Machine-learning estimates, not calculations

With surrogate r²SCAN+rVV10, we obtain for a hexagonal Nb3S4 (10-10)/L12 NbRh3 (110) stack a work of separation of 2.47 J/m².
Calculations on a monoclinic BiO2 (100)/rhombohedral MgTiO3 (01-12) stack with surrogate r²SCAN+rVV10 yield a work of separation of 1.15 J/m².
With surrogate r²SCAN+rVV10, we obtain for a tetragonal Zr9S2 (001)/cubic Sc3InN (100) stack a work of separation of 2.76 J/m².
With surrogate r²SCAN+rVV10, we obtain for a cubic SrPd2 (111)/fluorite-type HgF2 (100) stack (remark: this method failed a lab check: work of separation) a work of separation of 2.97 J/m².
With surrogate r²SCAN+rVV10, we obtain for an orthorhombic SrSn (111)/tetragonal La2O2Te (102) stack (remark: this method failed a lab check: work of separation) a work of separation of 0.73 J/m².
Calculations on a hexagonal NbN (10-10)/hexagonal NiAs (10-11) stack with surrogate r²SCAN+rVV10 yield a work of separation of 1.72 J/m².
With surrogate r²SCAN+rVV10, we obtain for Pm-3m ScRh3(100) on Pm-3n V3Sn(100) a work of separation of 5.26 J/m².
Calculations on a monoclinic Ta2Se3 (10-1)/bcc Ta (110) stack with surrogate r²SCAN+rVV10 yield a work of separation of 2.03 J/m².
Calculations on a tetragonal TaP (001)/trigonal GaPO4 (10-12) stack with surrogate r²SCAN+rVV10 (remark: this method failed a lab check: work of separation) yield a work of separation of 3.25 J/m².
With surrogate r²SCAN+rVV10, we obtain for a WC-type MoP (10-11)/rhombohedral HgIn (10-14) stack a work of separation of 2.18 J/m².
With surrogate r²SCAN+rVV10, we obtain for a cubic YPt3 (111)/orthorhombic Ru5Si3 (100) stack a work of separation of 3.98 J/m².
Calculations on Fm-3m Al(100) on Immm Nb3B4(101) with surrogate r²SCAN+rVV10 yield a work of separation of 3.65 J/m².
With surrogate r²SCAN+rVV10, we obtain for a hexagonal MoC (11-20)/cubic YMg (100) stack a work of separation of 3.25 J/m².
Calculations on R32 Ni3S2(10-11) on Fddd Sc2Te3(001) with surrogate r²SCAN+rVV10 (remark: this method failed a lab check: work of separation) yield a work of separation of 0.83 J/m².
Calculations on a pyrochlore Bi2Ir2O7 (111)/rhombohedral BaSiF6 (11-20) stack with surrogate r²SCAN+rVV10 (remark: this method failed a lab check: work of separation) yield a work of separation of 0.57 J/m².
Calculations on a monoclinic MoO2 (100)/L12 VIr3 (111) stack with surrogate r²SCAN+rVV10 yield a work of separation of 2.77 J/m².
With surrogate r²SCAN+rVV10, we obtain for a fcc Al (100)/cubic YP (100) stack a work of separation of 1.12 J/m².
With surrogate r²SCAN+rVV10, we obtain for a cubic CoSi2 (110)/tetragonal CoGa3 (100) stack a work of separation of 2.58 J/m².
With surrogate r²SCAN+rVV10, we obtain for a perovskite GdGaO3 (001)/cubic GaP (110) stack a work of separation of 1.54 J/m².
With surrogate r²SCAN+rVV10, we obtain for a hcp Tl (10-10)/fcc Ac (100) stack a work of separation of 1.48 J/m².
Calculations on a RuAl (110) coating on ZrSiO4 (101) with surrogate r²SCAN+rVV10 (remark: this method failed a lab check: a work of adhesion's change between two substrates) yield a work of separation of 1.36 J/m².
With surrogate r²SCAN+rVV10, we obtain for Pm-3m YAg(110) on Pm-3m KMgH3(110) (remark: this method failed a lab check: work of separation) a work of separation of 1.09 J/m².
With surrogate r²SCAN+rVV10, we obtain for a hexagonal V2AlC (0001)/α-BiTaO4 (010) stack (remark: this method failed a lab check: work of separation) a work of separation of 2.05 J/m².
Calculations on a cubic BaMoO3 (100)/AlB2-type YSi2 (11-20) stack with surrogate r²SCAN+rVV10 yield a work of separation of 2.16 J/m².
With surrogate r²SCAN+rVV10, we obtain for a cubic LaZn (111)/monoclinic Pt5Se4 (001) stack a work of separation of 2.34 J/m².
With surrogate r²SCAN+rVV10, we obtain for an orthorhombic CaAg (010)/orthorhombic Fe3C (110) stack a work of separation of 2.15 J/m².
With surrogate r²SCAN+rVV10, we obtain for P63/mmc YCuO2(10-10) on Cmcm BaPdS2(010) a work of separation of 0.63 J/m².
Calculations on an AlB2-type YSi2 (11-20)/tetragonal Ga2Te5 (100) stack with surrogate r²SCAN+rVV10 (remark: this method failed a lab check: work of separation) yield a work of separation of 0.51 J/m².
With surrogate r²SCAN+rVV10, we obtain for Pbcn Mo2C(101) on Fm-3m PbS(111) (remark: this method failed a lab check: work of separation) a work of separation of 2.19 J/m².
With surrogate r²SCAN+rVV10, we obtain for P4/mbm KAlF4(001) on P213 OsSi(100) a work of separation of 0.36 J/m².
Calculations on Pm-3m YAg(111) on Pm-3m ThRh3(111) with surrogate r²SCAN+rVV10 yield a work of separation of 2.9 J/m².
With surrogate r²SCAN+rVV10, we obtain for a cubic RhSi (111)/C15 ScNi2 (100) stack a work of separation of 4.22 J/m².